Na2Cr2GeSe6 [C2/m] | ML-r2SCAN+rVV10 | μ_0M_s 0.014 T
Sc3Ni2CoGe3 [Pnma] | ML-r2SCAN | μ_0M_s 0.006 T
YCoNi2 [Amm2] | ML-r2SCAN | μ_0M_s 0.365 T
La3Ce2AlPO7 [P2/m] | ML-r2SCAN | μ_0M_s 0.040 T